zincblende MgS, Cu_Mg center
functional: ML-r2SCAN with HSE06 band edges
remark: further charges may be stable
acceptor level (0/-) above E_v: 2.2 eV

GdMoO4Cl in C2/m, (20-1) surface
functional: ML-r2SCAN
surface formation energy: 0.4 J/m2